- Ge0.625Si0.375/Si0.21875Ge0.75Sn0.03125 heterostructure, coherently strained to (001)-oriented Si0.875Sn0.125: ML-HSE06 + spin-orbit coupling (remark: this method failed a lab check) hole barrier from the first layer into the second -0.22 eV
- C13H14O3S2 (P21): ML-r²SCAN mean lattice thermal conductivity with one isotope of each element at 300 K by the Boltzmann equation in r2SCAN 1.21 W/(m K)